Within ML-r2SCAN, Sr6Ca9Te10P5 (P6/m) is found to have a heat of formation of -1.67 eV per atom.
Within ML-r2SCAN with HSE06 band edges, H on O's site in CaSeO4 (I41/a) (remark: further charges may be stable) is found to have an ε(0/-1) − Ev of 3.15 eV.
a two-layer MgCu₃Cl₂(OH)₆ slab was studied in ML-r2SCAN+rVV10 (remark: this method failed a lab check), where its work of separation equals 0.740 J/m2.
Within ML-r2SCAN with HSE06's shift, amorphous germanium-tellurium-selenium (47 at.% Ge, 26 at.% Te and 27 at.% Se) (remark: a learned potential made the glass; this method failed a lab check) is found to have an estimated optical band gap Eg from the Tauc plot of 0.57 eV.